fwiw the ML-estimated enthalpy of formation of F₂₂Ra₂Se₃ is -2.07 eV atom⁻¹